A fitted model's guesses for possibly hypothetical materials.

formula  theory  remark  static dielectric constant
amorphous AlBOxNy (Al:B = 55:45, O:N = 93:7)  ML-r²SCAN  a learned potential made the glass  6.4
non-crystalline hafnium boron oxynitride (Hf₀.₇₇B₀.₂₃O₁.₆₉₄N₀.₁₂₇)  ML-r²SCAN  a learned potential made the glass  16
non-crystalline Ti₀.₇₃Si₀.₂₇Ox  ML-r²SCAN  a learned potential made the glass  17
non-crystalline La₀.₄₁Hf₀.₃₉Ta₀.₂O₁.₉  ML-r²SCAN  a learned potential made the glass  21
non-crystalline Te₀.₆₄C₀.₁₆N₀.₁₃H₀.₀₇ (ρ = 2.366 g/cm³)  ML-r²SCAN  a learned potential made the glass  25
amorphous Hf66Al28Ba6 oxide  ML-r²SCAN  a learned potential made the glass  16
non-crystalline Sn₀.₅₂Al₀.₂₅In₀.₂₃O₁.₇₆  ML-r²SCAN  a learned potential made the glass  14
amorphous Al49Zn21Ti16Nb14 oxide  ML-r²SCAN  a learned potential made the glass  14